Calculated results with some random noise added

## B1 MgO, Sc_Mg-B_Mg pair
approximate DFT-HSE06 results
remark: B_Mg–Sc_Mg(-2) has rearranged away from the named sites
trap level Et − Ev (-1/-2): 6.02 eV

## alpha-Al2O3 in R-3c, O_i-F_O pair
approximate DFT-HSE06 results
remark: the host may rearrange around F_O–O_i(+1); F_O–O_i(-1) has rearranged away from the named sites
trap level Et − Ev (+1/-1): 2.58 eV

## beta-Si3N4, Hf_Si-Hf_Si pair
approximate DFT-HSE06 results
remark: some electrons of Hf_Si–Hf_Si(-3) may be the host's own
trap level Et − Ev (-2/-3): 5.81 eV

## monoclinic HfO2 in P21/c, S on O's site next to S on O's site
approximate DFT-HSE06 results
remark: S_O–S_O(+6) may not be converged; the host may rearrange around S_O–S_O(+6); a level of S_O–S_O may be missing
trap level Et − Ev (+6/+4): 0.95 eV